Output of a DFT surrogate (not first-principles results)

1. C<sub>10</sub>H<sub>10</sub>CaO<sub>8</sub>S<sub>2</sub> (space group P-1): ML-r²SCAN+rVV10 shear modulus 10.5 GPa
2. Ge<sub>4</sub>S<sub>5</sub>Se<sub>3</sub> (space group P2<sub>1</sub>/c): ML-r²SCAN shear modulus 6.7 GPa